Rough figures, taken from calculations and perturbed at random

Q: What does approximate HSE06 give for Lu on Hf's site next to N on O's site in monoclinic HfO2 (P21/c) (remark: the host may rearrange around Lu_Hf–N_O(+1))?
A: The binding energy (positive if they attract) (Lu_Hf(-1) + N_O(+2) → Lu_Hf–N_O(+1)) is 0.17 eV.

Q: What does approximate HSE06 give for a defect pair of a lanthanum substitutional on aluminum and an yttrium substitutional on aluminum (La$_\text{Al}$–Y$_\text{Al}$) in sapphire (Al$_{2}$O$_{3}$)?
A: The binding energy (positive if they attract) (between neutral defects) is 0.02 eV.

Q: What does approximate HSE06 give for a defect pair of a nitrogen substitutional on oxygen and a silicon substitutional on gallium (N$_\text{O}$–Si$_\text{Ga}$) in ZnGaInO$_{4}$ (P2/m, no. 10) (atomically ordered alloy)?
A: The binding energy (positive if they attract) (N_O(+1) + Si_Ga(+1) → N_O–Si_Ga(+2)) is 0.05 eV.

Q: What does approximate HSE06 give for the sulfur–vacancy pair (S$_\text{Si}$–V$_\text{Si}$) in diamond cubic Si?
A: The binding energy (positive if they attract) (S_Si(+1) + v_Si(-1) → S_Si–v_Si(0)) is 2.96 eV.

Q: What does approximate r2SCAN give for migration of the Sn$_\text{B}$–V$_\text{B}$ pair in BAs (F$\bar{4}$3m, no. 216) (zinc-blende, doubly negative) (remark: The r2SCAN search in 216 sites also met a path whose top is at only about 3.6 eV)?
A: The migration barrier (in all three dimensions) is 4.3 eV.

Task: estimate the approximate HSE06 result for a vacancy on the boron sublattice (V$_\text{B}$) in c-BN.
Answer: transition level above valence band (+1/0) 0.52 eV

Q: What does approximate HSE06 give for a defect pair of a hafnium substitutional on germanium and a phosphorus substitutional on germanium (Hf$_\text{Ge}$–P$_\text{Ge}$) in alpha-quartz GeO$_{2}$?
A: The binding energy (positive if they attract) (Hf_Ge(0) + P_Ge(+1) → Hf_Ge–P_Ge(+1)) is 0.58 eV.

Q: What does approximate HSE06 give for a defect pair of a zinc substitutional on gallium and a vacancy on the antimony sublattice (Zn$_\text{Ga}$–V$_\text{Sb}$) in GaSb-I (remark: v_Sb can rearrange into a lower defect)?
A: The binding energy (positive if they attract) (Zn_Ga(-1) + v_Sb(+1) + 2 h⁺ → Zn_Ga–v_Sb(+2)) is 0.52 eV.

Task: estimate the approximate r2SCAN result for Mn$_\text{i}$ migration in ZrO$_{2}$ (P2$_{1}$/c, no. 14) (monoclinic, doubly positive, unpaired electrons: 3) (remark: If the spin changes on the way, to 5 unpaired electrons, the barrier in r2SCAN could be as low as 2.84 eV; If the spin changes on the way, to 5 unpaired electrons, the barrier in HSE06 could be as low as 2.46 eV).
Answer: migration barrier (along [1 0 1]) 3.25 eV

Q: What does approximate HSE06 give for a defect pair of an oxygen substitutional on sulfur and a rhenium substitutional on molybdenum (O$_\text{S}$–Re$_\text{Mo}$) in 2H-MoS$_{2}$ (remark: the donor level of Re_Mo is probably too deep)?
A: The binding energy (positive if they attract) (O_S(0) + Re_Mo(0) → O_S–Re_Mo(0)) is -0.31 eV.

Task: estimate the approximate HSE06 result for Co migration by the interstitial mechanism in SrTiO3 (I4/mcm) (tetragonal, charge +2, unpaired electrons: 1) (remark: The search reached its limit of time before it had tried every likely hop, so a lower path is likelier than usual; If the spin changes on the way, to 3 unpaired electrons, the barrier in r2SCAN could be as low as 1.56 eV; If the spin changes on the way, to 3 unpaired electrons, the barrier in HSE06 could be as low as 1.48 eV).
Answer: migration barrier (in all three dimensions) 1.61 eV

Q: What does approximate HSE06 give for C on Si's site next to O on C's site in 3C-SiC (F-43m)?
A: The binding energy (positive if they attract) (C_Si(0) + O_C(+1) → C_Si–O_C(+1)) is 2.24 eV.

Task: estimate the approximate HSE06 result for a defect pair of a lanthanum substitutional on zirconium and a tungsten substitutional on hafnium (La$_\text{Zr}$–W$_\text{Hf}$) in ZrHfO$_{4}$ (Pc, no. 7) (atomically ordered alloy).
Answer: transition level above valence band (-2/-3) 5.1 eV

Task: estimate the approximate HSE06 result for a defect pair of a magnesium substitutional on silicon and the fluorine interstitial (Mg$_\text{Si}$–F$_\text{i}$) in low quartz (SiO$_{2}$) (remark: Mg_Si–F_i(+2) can rearrange into a lower defect; the host may rearrange around Mg_Si–F_i(+2); Mg_Si–F_i(+1) can rearrange into a lower defect; the host may rearrange around Mg_Si–F_i(+1); Mg_Si–F_i can rearrange into a lower defect).
Answer: transition level below conduction band (+2/+1) 7.91 eV

Task: estimate the approximate r2SCAN result for Ni migration by the interstitial mechanism in Y2O3 (Ia-3) (bixbyite, charge +2, unpaired electrons: 2).
Answer: migration barrier (in all three dimensions) 1.2 eV

Q: What does approximate HSE06 give for Ga$_\text{i}$ migration in ZnS (F$\bar{4}$3m, no. 216) (zinc-blende, triply positive)?
A: The migration barrier (in all three dimensions) is 2.51 eV.

Q: What does approximate HSE06 give for a defect pair of a germanium substitutional on lanthanum and a zirconium substitutional on lanthanum (Ge$_\text{La}$–Zr$_\text{La}$) in A-La$_{2}$O$_{3}$ (remark: the host may rearrange around Ge_La–Zr_La(+3))?
A: The binding energy (positive if they attract) (Ge_La(+1) + Zr_La(+1) + h⁺ → Ge_La–Zr_La(+3)) is 0.29 eV.

Q: What does approximate r2SCAN give for Pd$_\text{i}$ migration in CaF$_{2}$ (Fm$\bar{3}$m, no. 225) (fluorite-type, doubly positive, unpaired electrons: 2) (remark: r2SCAN's barrier changed by -0.37 eV from the smaller supercell to the larger, so it may not be converged in the cell's size)?
A: The migration barrier (in all three dimensions) is 1.83 eV.

Q: What does approximate r2SCAN give for migration of the S$_\text{O}$–V$_\text{O}$ pair in ZnO (P6$_{3}$mc, no. 186) (wurtzite, net charge 0) (remark: In r2SCAN, at the highest saddle, a mostly filled level lies 0.18 eV above the host's conduction edge, so with that method's gap the defect may not hold this charge there)?
A: The migration barrier (within the (0 0 1) plane) is 2 eV.

Q: What does approximate HSE06 give for N on O's site next to a vacancy of Ga in β-Ga2O3 (C2/m) (remark: N_O–v_Ga can rearrange into a lower defect)?
A: The transition level above valence band (+4/+3) is 1.52 eV.

Task: estimate the approximate HSE06 result for Si on Al's site next to Si on Al's site in wurtzite AlN (P63mc) (remark: at or just beyond a band edge in HSE06).
Answer: transition level below conduction band (0/-2) 0.15 eV

Task: estimate the approximate HSE06 result for a defect pair of a silicon substitutional on indium and a tin substitutional on indium (Si$_\text{In}$–Sn$_\text{In}$) in bixbyite In$_{2}$O$_{3}$ (Ia$\bar{3}$, no. 206).
Answer: binding energy (positive if they attract) (between neutral defects) -0.01 eV

Task: estimate the approximate HSE06 result for a defect pair of a zinc substitutional on gallium and a vacancy on the arsenic sublattice (Zn$_\text{Ga}$–V$_\text{As}$) in CuAu-I ordered GaInAs$_{2}$ (atomically ordered alloy).
Answer: transition level above valence band (+2/0) -0.14 eV

Task: estimate the approximate r2SCAN result for H$_\text{i}$ migration in GaAs (F$\bar{4}$3m, no. 216) (zinc-blende, singly negative).
Answer: migration barrier (in all three dimensions) 0.8 eV

Q: What does approximate r2SCAN give for Ga$_\text{i}$ migration in InP (F$\bar{4}$3m, no. 216) (zinc-blende, singly positive)?
A: The migration barrier (in all three dimensions) is 0.57 eV.

Q: What does approximate HSE06 give for a defect pair of a nitrogen substitutional on oxygen and an antimony substitutional on tin (N$_\text{O}$–Sb$_\text{Sn}$) in rutile SnO$_{2}$ (remark: N_O–Sb_Sn(+6) may not be converged; the host may rearrange around N_O–Sb_Sn(+6); N_O(+5) can rearrange into a lower defect; N_O(+5) may not be converged; the host may rearrange around N_O(+5))?
A: The binding energy (positive if they attract) (N_O(+5) + Sb_Sn(+1) → N_O–Sb_Sn(+6)) is -0.3 eV.

Task: estimate the approximate HSE06 result for migration of the N$_\text{Ge}$–V$_\text{Ge}$ pair in Ge (Fd$\bar{3}$m, no. 227) (diamond-cubic, doubly negative, unpaired electrons: 1) (remark: The search reached its limit of time before it had tried every likely hop, so a lower path is likelier than usual; r2SCAN's barrier changed by +0.30 eV from the smaller supercell to the larger, so it may not be converged in the cell's size; At the lowest form or the saddle a carrier is only weakly bound, and spreads over much of the supercell).
Answer: migration barrier (in all three dimensions) 2.53 eV

Q: What does approximate r2SCAN give for migration of the Al$_\text{Ti}$–V$_\text{Ti}$ pair in TiO$_{2}$ (I4$_{1}$/amd, no. 141) (anatase, net charge -5) (remark: The guest and the vacancy have formal charges of one sign, so they may repel, and be kept together only by the definition)?
A: The migration barrier (within the (1 0 -1) plane) is 2.16 eV.

Task: estimate the approximate HSE06 result for a defect pair of a vacancy on the oxygen sublattice and the hydrogen interstitial (V$_\text{O}$–H$_\text{i}$) in ZrSiO$_{4}$ (I4$_{1}$/amd, no. 141).
Answer: transition level above valence band (-2/-3) 5.9 eV

Q: What does approximate HSE06 give for a defect pair of a lithium substitutional on gallium and an oxygen substitutional on nitrogen (Li$_\text{Ga}$–O$_\text{N}$) in wurtzite GaN (P6$_{3}$mc, no. 186)?
A: The binding energy (positive if they attract) (Li_Ga(0) + O_N(+1) → Li_Ga–O_N(+1)) is 0.86 eV.